formula, space group, case, method, result
(10-17) GdBiTe3 surface, R-3m, from the bulk band edges, ML-r²SCAN+rVV10, ionization potential 5.27 eV
Bi(0001) on TiO2-ended SrTiO3(001) (cubic perovskite structure), -, -, ML-r²SCAN+rVV10 with HSE06 band edges, electron barrier 0.77 eV
C4H10O3S, P2_1/c, -, ML-r2SCAN, mean linear thermal expansion at 300 K 26.0 ppm/K
(0001) Cs3(B12H12)I surface, R-3m, from the bulk band edges, ML-r²SCAN+rVV10, ionization potential 5.95 eV